ML-DFT-r2SCAN gives the H-terminated diamond(100)/YAu interface an interface energy of 1.15 J/m².

ML-DFT-r2SCAN predicts that the GaAs(100)/PtSi interface has an interface energy of 0.78 J/m².

ML-DFT-r2SCAN gives the Ge(110)/ZrNi3 interface an interface energy of 0.60 J/m².

ML-DFT-r2SCAN gives the 4H-SiC(000-1)/Y3Si5 interface an interface energy of 1.61 J/m².